# Approximate values from a learned model for real and hypothetical materials (not calculations)

When melt-quenched amorphous 88.3HfO2-7.8Y2O3-3.9Lu2O3 (mol%) is calculated with ML-r2SCAN with HSE06's shift (remark: a learned potential made the glass; this method failed a lab check), the predicted Tauc gap is 5.50 eV.

We ran ML-r2SCAN with HSE06's shift on melt-quenched amorphous Ge48Ta5Te28S19 (remark: a learned potential made the glass; this method failed a lab check) and found that its predicted Tauc gap is 0.53 eV.

When melt-quenched amorphous 25.8Al2O3-45.3ZrO2-28.9SnO2 (mol%) is calculated with ML-r2SCAN with HSE06's shift (remark: a learned potential made the glass; this method failed a lab check), the predicted Tauc gap is 4.57 eV.

We ran ML-r2SCAN with HSE06's shift on melt-quenched amorphous Si0.6Hf0.21B0.19O0.933N0.648 (remark: a learned potential made the glass; this method failed a lab check) and found that its predicted Tauc gap is 4.35 eV.

When amorphous Ge39Al34Fe27 oxide is calculated with ML-r2SCAN with HSE06's shift (remark: a learned potential made the glass; this method failed a lab check), the predicted Tauc gap is 4.32 eV.

When melt-quenched amorphous 86.9La2O3-13.1HfO2 (mol%) is calculated with ML-r2SCAN with HSE06's shift (remark: a learned potential made the glass; this method failed a lab check), the predicted Tauc gap is 4.92 eV.

When melt-quenched amorphous 58.4SiO2-24.2Ta2O5-17.4HfO2 (mol%) is calculated with ML-r2SCAN with HSE06's shift (remark: a learned potential made the glass; this method failed a lab check), the predicted Tauc gap is 5.14 eV.

When melt-quenched amorphous 80.2SnO2-12In2O3-7.8Ga2O3 (mol%) is calculated with ML-r2SCAN with HSE06's shift (remark: a learned potential made the glass; this method failed a lab check), the predicted Tauc gap is 2.23 eV.

We ran ML-r2SCAN with HSE06's shift on melt-quenched amorphous 44.9In2O3-30.4SiO2-24.6SnO2 (mol%) (remark: a learned potential made the glass; this method failed a lab check) and found that its predicted Tauc gap is 2.67 eV.

When amorphous As60Si8Te32 is calculated with ML-r2SCAN with HSE06's shift (remark: a learned potential made the glass; this method failed a lab check), the predicted Tauc gap is 0.76 eV.

When melt-quenched amorphous As25Te75 is calculated with ML-r2SCAN with HSE06's shift (remark: a learned potential made the glass; this method failed a lab check), the predicted Tauc gap is 0.62 eV.

When melt-quenched amorphous 29.9La2O3-42.5ZrO2-17.3Nb2O5-10.2Bi2O3 (mol%) is calculated with ML-r2SCAN with HSE06's shift (remark: a learned potential made the glass; this method failed a lab check), the predicted Tauc gap is 4.18 eV.